Output of a DFT surrogate for real and hypothetical materials (not calculations).

Al0.63Zr0.21La0.16Ox glass / ML-r2SCAN (remark: a learned potential made the glass) / static dielectric constant: 15
tetragonal Ga2CuAsSe2 (space group #119) / ML-HSE06 / predicted band gap: 0.9 eV
junction between ZnS and Al0.5Ga0.5As0.6875Sb0.3125, strained to ZnSe (001) / ML-HSE06 + SOC (remark: this method failed a lab check) / electron barrier from the first layer into the second: 0.2 eV
(0001)-oriented rhombohedral Y2OS2 surface (space group #166) / ML-r²SCAN+rVV10 / ionization energy: 7.4 eV
monoclinic Nd2Al6O10(OH)4·H2O (space group #15) / ML-r²SCAN+rVV10 / hole mass: 5 m_e
orthorhombic SnCa2 (space group #62) / ML-r2SCAN / static dielectric constant: 24
HfSiTiOx glass (Hf:Si:Ti = 68:24:8) / ML-r²SCAN+rVV10 (remark: a learned potential made the glass) / formation energy: -3.5 eV/atom
triclinic Cd3Al2MgS2O13 (space group #2) / ML-r2SCAN / shear modulus: 46 GPa
tetragonal HgBaKSb (space group #129) / ML-r2SCAN (remark: without LO-TO splitting) / highest zone-center phonon frequency: 126 cm-1
monoclinic Bi2AuBa2 (space group #12) / ML-r²SCAN+rVV10 / shear modulus: 20 GPa
cubic ZrO2(111) covered by orthorhombic PtO2(110) / ML-r²SCAN+rVV10 (remark: this method failed a lab check) / work of separation: 1.8 J/m²
TiC(100)/monolayer InSe / ML-r²SCAN+rVV10 / unrelaxed work of separation: 0.4 J/m²